Neither calculated nor measured, every value below is a machine-learned model's estimate of what the named method would find. Some random noise has been added.

ML-estimated HSE puts the E_bind (isolated defects minus complex) for neutral pair from neutral constituents for a complex of Cl at an interstitial site and P at the C position (Clᵢ–P_C) in zincblende carborundum at 2.3 eV.
The ML-estimated HSE number for the binding energy (positive if they attract) (between neutral defects) of a phosphorus–sodium defect pair (P_Si–Na_Si) in 3C-SiC is 2.2 eV.
For reference, the ML-estimated HSE E_bind for neutral pair from neutral constituents (positive = bound) for the (Ga_Zn–Sr_Zn) defect complex in ZnSe (zinc monoselenide) is 1.1 eV.
Q: What is the ML-estimated HSE binding energy (positive if they attract) (between neutral defects) for interstitial Ta next to interstitial W in tetragonal SrTiO3 (I4/mcm)? A: 2.27 eV.
